{"formula": "C14H8S2", "sg": "P21/c, monoclinic", "xc": "ML-DFT (r2SCAN)", "electronic part of the relative permittivity at the r²SCAN level": 3.65}
{"formula": "Mg2Cd4Ga3Sb3S6", "sg": "C2", "xc": "ML-DFT (r2SCAN)", "electronic part of the relative permittivity at the r²SCAN level": 7.47}
{"formula": "Ag1 H4 Mo1 N1 S4", "sg": "I-4, tetragonal", "xc": "ML-hybrid DFT (HSE06)", "electronic part of the relative permittivity (ε_el)": 5.22}
{"formula": "CaCdGe2As3P", "sg": "C2", "xc": "ML-DFT (r2SCAN)", "electronic part of the relative permittivity (ε_el)": 11.5}
{"formula": "Ge2 Mg1 P4 Zn1", "sg": "I-4, tetragonal", "xc": "ML-r²SCANh", "electronic part of the relative permittivity (ε_el)": 8.9}
{"formula": "As5 Cu2 La2 Mg2 Tc1", "sg": "P1, triclinic", "xc": "ML-hybrid DFT (HSE06)", "electronic part of the relative permittivity (ε_el)": 15.9}
{"formula": "Nd3PmPa4O16", "sg": "P-4m2", "xc": "ML-DFT (r2SCAN)", "electronic part of the relative permittivity at the r²SCAN level": 4.99}
{"formula": "Mn2 O9 Ra3 Ru1", "sg": "P4mm, tetragonal", "xc": "ML-r²SCAN+U and HSE06", "electronic part of the relative permittivity (ε_el)": 5.54}
{"formula": "In4TiS8", "sg": "R3m", "xc": "ML-HSEsol", "electronic part of the relative permittivity (ε_el)": 7.42}
{"formula": "Cs2(N3)Br", "sg": "P4/mbm", "xc": "ML-r²SCAN and r²SCAN+rVV10", "electronic part of the relative permittivity (ε_el)": 2.70}
{"formula": "Sr3PN", "sg": "Pm-3m", "xc": "ML-hybrid DFT (HSE06)", "electronic part of the relative permittivity (ε_el)": 6.91}
{"formula": "Hf3 Li6 Rb8 Sn2 Te15", "sg": "Pc, monoclinic", "xc": "ML-DFT (r2SCAN)", "electronic part of the relative permittivity at the r²SCAN level": 5.11}
{"formula": "Ba3 Ca1 Ir1 O6", "sg": "C2/c, monoclinic", "xc": "ML-hybrid DFT (HSE06)", "electronic part of the relative permittivity (ε_el)": 4.30}
{"formula": "Mg4Te3S", "sg": "R3m", "xc": "ML-DFT (r2SCAN)", "electronic part of the relative permittivity at the r²SCAN level": 4.73}
{"formula": "Au2 Ge1 Se4 Sn1", "sg": "I222, orthorhombic", "xc": "ML-r²SCAN and r²SCAN+rVV10", "electronic part of the relative permittivity (ε_el)": 8.3}
{"formula": "Ag1 Au1 O4 Y2", "sg": "P-6m2, hexagonal", "xc": "ML-DFT (r2SCAN)", "electronic part of the relative permittivity at the r²SCAN level": 4.78}
{"formula": "As3 Ca2 Ge2 P1", "sg": "P1, triclinic", "xc": "ML-HSE06, on the structure from r²SCANh", "ε_∞ (HSE06)": 9.9}
{"formula": "B12 Cl1 Cs3 H12", "sg": "R-3m, rhombohedral", "xc": "ML-DFT (r2SCAN)", "electronic part of the relative permittivity (ε_el)": 2.80}
{"formula": "Mn3 O16 Pd3 Si2", "sg": "P21/c, monoclinic", "xc": "ML-hybrid DFT (HSE06)", "electronic part of the relative permittivity (ε_el)": 7.70}
{"formula": "ZnAu2GeS4", "sg": "P21", "xc": "ML-r²SCANh", "electronic part of the relative permittivity (ε_el)": 5.97}
{"formula": "Mn4CdS5", "sg": "I-4m2", "xc": "ML-hybrid DFT (HSE06)", "electronic part of the relative permittivity (ε_el)": 5.01}
{"formula": "Ag1 Be2 Cs1 F6", "sg": "C2/c, monoclinic", "xc": "ML-DFT (r2SCAN)", "electronic part of the relative permittivity at the r²SCAN level": 2.18}
{"formula": "Co1 Cr3 Lu4 O12", "sg": "P-1, triclinic", "xc": "ML-hybrid DFT (HSE06)", "electronic part of the relative permittivity (ε_el)": 4.92}
{"formula": "Fr1 O4 Tc1", "sg": "I41/amd, tetragonal", "xc": "ML-B3LYP", "electronic part of the relative permittivity (ε_el)": 2.46}
{"formula": "Cd4 Po1 Se3", "sg": "I-42m, tetragonal", "xc": "ML-DFT (r2SCAN)", "electronic part of the relative permittivity at the r²SCAN level": 7.77}
{"formula": "Au1 Hf1 In1 O5", "sg": "P1, triclinic", "xc": "ML-HSE06, on the structure from r²SCAN+U", "electronic part of the relative permittivity (ε_el)": 4.72}
{"formula": "K1 Se2 Sm1", "sg": "R-3m, rhombohedral", "xc": "ML-hybrid DFT (HSE06)", "electronic part of the relative permittivity (ε_el)": 4.99}
{"formula": "YGaS3", "sg": "P63cm", "xc": "ML-PBE0", "electronic part of the relative permittivity (ε_el)": 5.15}
{"formula": "Cs5Mg4Si2Sn3P11", "sg": "I-4", "xc": "ML-r²SCANh", "electronic part of the relative permittivity (ε_el)": 6.41}
{"formula": "As1 Ca4 La1 Te4", "sg": "I4/m, tetragonal", "xc": "ML-hybrid DFT (HSE06)", "electronic part of the relative permittivity (ε_el)": 6.82}
{"formula": "Cs4Np3Ge4O17", "sg": "Cm", "xc": "ML-hybrid DFT (HSE06)", "electronic part of the relative permittivity (ε_el)": 3.24}
{"formula": "Bi1 Mo4 Na2 O16 Tl1", "sg": "C2, monoclinic", "xc": "ML-hybrid DFT (HSE06)", "electronic part of the relative permittivity (ε_el)": 4.26}